Surrogate-model predictions

{"formula": "hexagonal Ta2GaC(0001) grown on tetragonal BaTiO3(110)", "xc": "surrogate r2SCAN+rVV10", "remark": "this method failed a lab check: work of separation", "work of separation [J/m²]": 2.2}
{"formula": "Pb(001) bonded to YAlO3(010)", "xc": "surrogate r2SCAN+rVV10", "remark": "this method failed a lab check: a work of adhesion's change between two substrates", "work of separation [J/m²]": 1.1}
{"formula": "cubic CoSi2(110) grown on half-Heusler TmNiSb(110)", "xc": "surrogate r2SCAN+rVV10", "remark": "this method failed a lab check: work of separation", "work of separation [J/m²]": 2.6}
{"formula": "Cmc21 Ge2ON2(100) on Fd-3m ZnGa2O4(111)", "xc": "surrogate r2SCAN+rVV10", "work of separation [J/m²]": 1.5}
{"formula": "P63/mmc Ru(10-11) on Fm-3m Pd(100)", "xc": "surrogate r2SCAN+rVV10", "work of separation [J/m²]": 4.7}
{"formula": "rhombohedral perovskite PrAlO3(01-12) grown on tetragonal Sr2ZnN2(001)", "xc": "surrogate r2SCAN+rVV10", "work of separation [J/m²]": 1.4}
{"formula": "I4/mmm NbPd3(101) on P-31m Ta2N(11-2-1)", "xc": "surrogate r2SCAN+rVV10", "work of separation [J/m²]": 4.1}
{"formula": "Cu3Au-type NbIr3(111) grown on α-CaF2(110)", "xc": "surrogate r2SCAN+rVV10", "remark": "this method failed a lab check: work of separation", "work of separation [J/m²]": 0.8}
{"formula": "tetragonal YB4(001) grown on cubic Mo3Ga(110)", "xc": "surrogate r2SCAN+rVV10", "work of separation [J/m²]": 4.7}
{"formula": "Im-3m Mo(110) on Pm-3m HoTl(111)", "xc": "surrogate r2SCAN+rVV10", "work of separation [J/m²]": 3}
{"formula": "α-Ga(100) grown on hexagonal AlB2(0001)", "xc": "surrogate r2SCAN+rVV10", "work of separation [J/m²]": 1.6}
{"formula": "R-3m CuInO2(01-12) on P21/m V2O5(001)", "xc": "surrogate r2SCAN+rVV10", "work of separation [J/m²]": 0.5}
{"formula": "rhombohedral CdCl2(0001) grown on rhombohedral RbTmO2(0001)", "xc": "surrogate r2SCAN+rVV10", "work of separation [J/m²]": 0.2}
{"formula": "I4/m Ga2Te5(100) on C2/c LaNbO4(22-1)", "xc": "surrogate r2SCAN+rVV10", "work of separation [J/m²]": 0.5}
{"formula": "orthorhombic TiSi(001) grown on face-centered cubic Rh(111)", "xc": "surrogate r2SCAN+rVV10", "work of separation [J/m²]": 4.4}
{"formula": "ζ-Fe2N-type W2C(010) grown on fcc Cu(110)", "xc": "surrogate r2SCAN+rVV10", "work of separation [J/m²]": 3.7}
{"formula": "I4/mcm Zr2Si(101) on Fm-3m TbTe(100)", "xc": "surrogate r2SCAN+rVV10", "work of separation [J/m²]": 1.6}
{"formula": "orthorhombic NbB(010) grown on orthorhombic Ru5Si3(110)", "xc": "surrogate r2SCAN+rVV10", "work of separation [J/m²]": 5}
{"formula": "cubic CoGa(110) grown on anti-ThCr2Si2-type La2BiO2(103)", "xc": "surrogate r2SCAN+rVV10", "work of separation [J/m²]": 1.3}
{"formula": "CdI2-type PdTe2(0001) grown on hexagonal Ti(10-10)", "xc": "surrogate r2SCAN+rVV10", "work of separation [J/m²]": 3}
{"formula": "face-centered cubic Pd(100) grown on tetragonal TaRu(101)", "xc": "surrogate r2SCAN+rVV10", "work of separation [J/m²]": 4.9}
{"formula": "hexagonal TaSi2(10-11) grown on orthorhombic Fe3C(010)", "xc": "surrogate r2SCAN+rVV10", "work of separation [J/m²]": 4.4}
{"formula": "antiferroelectric PbZrO3(001) grown on orthorhombic SrSnO3(010)", "xc": "surrogate r2SCAN+rVV10", "work of separation [J/m²]": 2.7}
{"formula": "cubic AuZn(111) grown on cubic GaSb(111)A", "xc": "surrogate r2SCAN+rVV10", "remark": "this method failed a lab check: work of separation", "work of separation [J/m²]": 1.4}
{"formula": "tetragonal HfH2(101) grown on monoclinic NdSe2(100)", "xc": "surrogate r2SCAN+rVV10", "remark": "this method failed a lab check: work of separation", "work of separation [J/m²]": 1.2}
{"formula": "tetragonal TiAl3(112) grown on orthorhombic perovskite NaMgF3(001)", "xc": "surrogate r2SCAN+rVV10", "remark": "this method failed a lab check: work of separation", "work of separation [J/m²]": 0.7}
{"formula": "cubic Fe(111) grown on hexagonal PbI2(0001)", "xc": "surrogate r2SCAN+rVV10", "remark": "this method failed a lab check: work of separation", "work of separation [J/m²]": 0.9}
{"formula": "monoclinic NiPS3(001) grown on tetragonal AlInP2(100) [zincblende (110)]", "xc": "surrogate r2SCAN+rVV10", "work of separation [J/m²]": 0.3}
{"formula": "cubic YIr2(100) grown on cubic Ar(110)", "xc": "surrogate r2SCAN+rVV10", "remark": "this method failed a lab check: work of separation", "work of separation [J/m²]": 0.2}
{"formula": "I41md NbP(001) on P63mc KSnAs(10-10)", "xc": "surrogate r2SCAN+rVV10", "remark": "this method failed a lab check: work of separation", "work of separation [J/m²]": 2.1}
{"formula": "orthorhombic Li2PdO2(001) grown on orthorhombic Ca2Ge(100)", "xc": "surrogate r2SCAN+rVV10", "work of separation [J/m²]": 1.2}
{"formula": "cubic Rb2Se(111) grown on cubic Ca3BiN(110)", "xc": "surrogate r2SCAN+rVV10", "work of separation [J/m²]": 0.5}